cubic Mo3Al (No. 214) was studied in ML-r2SCAN meta-GGA, where its shear modulus equals 123 GPa.
Within ML-r2SCAN with HSE06 band edges, the LaRh3/Ge(001) interface (remark: this method failed a lab check) is found to have an E_c − E_F at the interface of 0.52 eV.
Within ML-r2SCAN+rVV10, the Pb(111)–ML MoTe2 interface is found to have a rigid work of separation of 0.43 J/m^2.
Within ML-r2SCAN+rVV10, the trigonal SrZr(AsO4)2 (0001) surface (No. 164) is found to have an E_vac − E_VBM of 5.81 eV.
the R-3m Bi(0001)/P41212 TeO2(101) interface was studied in ML-r2SCAN+rVV10 with HSE06 band edges (remark: this method failed a lab check), where its E_c − E_F at the interface equals 1.27 eV.
SrLaAuSe3 (Pnma) was studied in ML-r2SCAN+rVV10, where its predicted E_gap equals 1.53 eV.
Within ML-r2SCAN meta-GGA, monoclinic CaHf21Zr3ZnO50 (No. 5) is found to have an ion-clamped dielectric constant of 4.47.
Within ML-r2SCAN with hybrid band edges, a-Nb0.6Hf0.4O2.3/GaN (remark: a learned potential made the glass; this method failed a lab check) is found to have a conduction band offset (Nb0.6Hf0.4O2.3 minus GaN) of 0.98 eV.
Within ML-DFT (PBEsol), hexagonal TiIn2 (No. 194) is found to have an electrical resistivity at 300 K of 56 μΩ cm.
Within an ML model of the study of adsorption in HSE06+D4 (starting from r2SCAN's structures), the hexagonal NaZr3N4 (10-10) surface (No. 194) is found to have an energy of adsorption of hydrogen from D4-corrected HSE06 of -0.94 eV.
Within ML-r2SCAN meta-GGA, tetragonal Ag5RhIr4 (No. 123) is found to have a plasma frequency ω_p of 5.78 eV.
a-Ga0.75B0.25O1.37N0.09 was studied in ML-r2SCAN+rVV10 (remark: a learned potential made the glass), where its Young's modulus E equals 100 GPa.